Estimated by a model fitted to DFT

surrogate HSE06 hybrid DFT gives the complex formed by an interstitial Cu atom and an O-site vacancy (Cu$_{i}$–V$_{O}$) in monoclinic Ga$_2$O$_3$ (remark: shallow levels aren't counted) a transition level above valence band (+1/-1) of 4.13 eV.

surrogate HSE06 hybrid DFT predicts that the complex formed by a N interstitial and an interstitial C atom (N$_{i}$–C$_{i}$) in wurtzite AlN (remark: shallow levels aren't counted) has a transition level above valence band (+3/+1) of 1.1 eV.

ML-HSE06 hybrid DFT gives the complex formed by an O-site vacancy and Zr-site B (V$_{O}$–B$_{Zr}$) in monoclinic ZrO$_2$ (remark: shallow levels aren't counted) a transition level above valence band (-1/-2) of 5 eV.

estimated HSE06 hybrid DFT gives Ca on Hf's site next to interstitial Mn in HfZrO4 (Pc) (an ordered alloy) (remark: shallow levels aren't counted) a transition level above valence band (+4/+3) of 0.94 eV.